Formula	Method	Remark	Threshold shift [V]
a-SiO₂/(Gd,Pm)Ox/a-HfO₂ (Gd:Pm = 50:50 in the interlayer)	ML-r2SCAN	a learned potential made the glass; this method failed a lab check; the HfO2 is largely crystalline	-0.508
a-SiO₂/(Mo,Lu)Ox/a-HfO₂ (Mo:Lu = 75:25 in the interlayer)	ML-r2SCAN	a learned potential made the glass; this method failed a lab check; the HfO2 is largely crystalline	-0.166